Estimates, from a fitted model

For each compound: ML-estimated bandgap [electronvolts]; ML-estimated ΔH_f [eV/at.]; ML-estimated highest zone-centre phonon frequency [wavenumbers]; ML-estimated coefficient of thermal conductivity [W/(m K)]; ML-estimated Debye temperature [K]
Cu$_{3}$Hg$_{3}$P$_{3}$WS$_{14}$: 1.97, -0.37, 555, 0.92, 221
Ba2Co9Sb7S17: 0.78, -0.64, 373, 1.65, 327
CsCr$_{2}$GaO$_{8}$: 2.37, -1.9, 991, 2.44, 279
PbO0.9993I0.0007: 2.22, -1.1, 416, 3.46, 156
Si(SnS$_{2}$)$_{2}$: 2.26, -0.61, 559, 1.02, 214
Li0.5Ge0.6Sb0.4Pb1.75S4: 1.76, -0.56, 457, 0.51, 191
La5P2O9I3 (space group Pbcm): 3.87, -3.1, 838, 2.38, 263
Ba$_{0.01}$Ga$_{0.99}$Sb$_{0.99}$Te$_{0.01}$: 0.68, -0.22, 227, 15.7, 264
In$_{1.5}$Ga$_{0.5}$HgSe$_{4}$: 1.56, -0.57, 249, 0.96, 179
Rb$_{2}$BaMo$_{2}$Se$_{8}$: 1.58, -1.0, 353, 0.70, 145
MgZn$_{1.8}$Cd$_{1.2}$S$_{4}$: 3.39, -1.1, 373, 3.45, 293
Pb$_{0.88}$Sr$_{0.12}$S: 1.04, -0.71, 181, 0.84, 204
CsBiTe$_{2}$: 0.54, -0.63, 124, 0.57, 145
BaY0.99In0.01AgSe3 (space group Cmcm): 2.18, -1.7, 189, 1.02, 218
Bi$_{1.41}$Sb$_{0.59}$Te$_{3}$: 0.15, -0.15, 146, 1.22, 162
K3Bi2Br9: 2.63, -1.3, 190, 0.331, 132
BaPt(IO$_{3}$)$_{4}$: 2.33, -0.75, 799, 1.27, 213
CdPrKTe$_{3}$: 1.78, -1.2, 166, 0.80, 149
orthorhombic C$_{3}$N (space group Cmmm): 2.69, 0.19, 2051, 40.3, 517
BiHg$_{2}$Br$_{5}$: 2.72, -0.66, 215, 0.330, 107
orthorhombic Gd$_{4}$GaSb$_{0.95}$Sm$_{0.05}$S$_{9}$ (space group Aea2): 2.38, -1.8, 387, 0.78, 266
YHBr$_{2}$: 4.81, -1.8, 1017, 3.75, 218
hexagonal SmGaO$_{3}$ (space group P6$_{3}$cm): 4.64, -3.1, 692, 6.2, 493
SiPO3.85S0.15: 6.86, -2.6, 1295, 4.46, 457